## Ca3Ta2Sn4 (I41md)
ML-r²SCAN results
unscreened plasma energy (minimum over polarisation directions): 1.5 eV

## orthorhombic In₃SbTe₂ (Immm, orthorhombic)
ML-r²SCAN results
unscreened plasma energy (minimum over polarisation directions): 5.5 eV